Task: estimate the ML-r2SCAN with HSE06 band edges result for the Co₂Si/Cd₂SeTe(001) interface (remark: this method failed a lab check).
Answer: n-type SBH 0.14 eV

Task: estimate the ML-r2SCAN with HSE06 band edges result for the AuIn₂/CdTe(110) interface (remark: this method failed a lab check).
Answer: n-type SBH 0.25 eV

Q: What does ML-r2SCAN with HSE06 band edges give for the ScAu/3C-SiC(110) interface (remark: this method failed a lab check)?
A: The n-type SBH is 0.59 eV.

Q: What does ML-r2SCAN with HSE06 band edges give for the Na/6H-SiC(000-1) interface (remark: this method failed a lab check)?
A: The n-type SBH is 2.79 eV.

Task: estimate the ML-r2SCAN with HSE06 band edges result for CoSn2 on AlGaSb2(110) (remark: this method failed a lab check).
Answer: n-type SBH 0.48 eV

Task: estimate the ML-r2SCAN with HSE06 band edges result for the MgEr/AlN(10-10) interface (remark: this method failed a lab check; 4f levels left out).
Answer: n-type SBH 2.47 eV

Q: What does ML-r2SCAN with HSE06 band edges give for VAu2 on AlN(0001) (remark: this method failed a lab check)?
A: The n-type SBH is 2.60 eV.

Q: What does ML-r2SCAN with HSE06 band edges give for the TaRh₃/AlP(001) interface (remark: this method failed a lab check)?
A: The n-type SBH is 0.72 eV.

Q: What does ML-r2SCAN with HSE06 band edges give for LaCu2 on Si(111) (remark: this method failed a lab check)?
A: The n-type SBH is 0.36 eV.

Q: What does ML-r2SCAN with HSE06 band edges give for the ScSe/3C-SiC(100) interface (remark: this method failed a lab check)?
A: The n-type SBH is 0.47 eV.

Q: What does ML-r2SCAN with HSE06 band edges give for the WIr₃/ZnO(10-10) interface (remark: this method failed a lab check)?
A: The n-type SBH is 0.06 eV.

Task: estimate the ML-r2SCAN with HSE06 band edges result for the Ru₂P/AlGaN₂(0001) interface (remark: this method failed a lab check).
Answer: n-type SBH 1.71 eV